Values estimated by a neural network for possibly hypothetical materials:

[ML-r2SCAN meta-GGA] AlAgLa₆ [I4/mmm, no. 139]: estimated bandgap = 0.0 eV
[ML-r2SCAN meta-GGA] AuSc [P4/nmm, no. 129]: unscreened plasma frequency = 4.2 eV
[ML-r2SCAN+rVV10] tetragonal Zr₃GeO₈(101)/trigonal SiO₂(101̄1), coincidence cell 2 (remark: this method failed a lab check): work per unit area to separate the interface into two free surfaces = 3.0 J m⁻²
[ML-r2SCAN+rVV10] bilayer O₂MoTe₆ (remark: this method failed a lab check): energy per unit area required to separate the layers = 0.34 J m⁻²
[ML-r2SCAN+rVV10 with HSE06 band edges] cubic SrTiO₃(100)/tetragonal SnO₂(100) heterojunction: valence band discontinuity ΔE_v (positive if higher in the film) = 0.9 eV
[ML-r2SCAN meta-GGA] crystalline La₃BaPt₄/amorphous Al₂O₃ interface (remark: a learned potential made the glass; this method failed a lab check): Φ_m,eff = 3.4 eV
[ML-r2SCAN meta-GGA] ScGeTe₂MoPd [Immm, no. 71]: unscreened plasma frequency = 2.7 eV
[ML-r2SCAN meta-GGA] Nb8Rh23Pt [P4/mmm]: room-temperature resistivity = 15 μΩ cm
[ML-HSE06 hybrid DFT] HgNi2O4 [P2/c]: estimated bandgap = 1.6 eV
[ML-r2SCAN meta-GGA] Rh₄ZnVZrGd [P4/mmm, no. 123]: ΔE_f = -0.7 eV per atom
[ML-r2SCAN+rVV10 with HSE06 band edges] Nb(110) on SrF₂(110) (fluorite type): electron Schottky barrier = 2.5 eV
[ML-r2SCAN+rVV10] amorphous Ga68Nb32 oxide (remark: a learned potential made the glass): energy of formation from the elements = -2.3 eV per atom
[ML-r2SCAN+rVV10 with HSE06 band edges] cubic Ta(100)/tetragonal ZnAl₂Te₄(100) (remark: this method failed a lab check): electron Schottky barrier = 1.3 eV
[ML-r2SCAN with HSE06's shift] non-crystalline 46.9ZrO₂-23.5La₂O₃-29.6HfO₂ (mol%) (remark: a learned potential made the glass; this method failed a lab check): estimated optical band gap (Tauc) = 5.3 eV
[ML-r2SCAN meta-GGA] Ho₂Si₂O₇ (010) surface [P2₁/c, no. 14]: E_surf = 1.2 J m⁻²
[ML-r2SCAN+rVV10] cubic NiSi₂(111)/cubic CdSe(110) (remark: this method failed a lab check): work per unit area to separate the interface into two free surfaces = 0.7 J m⁻²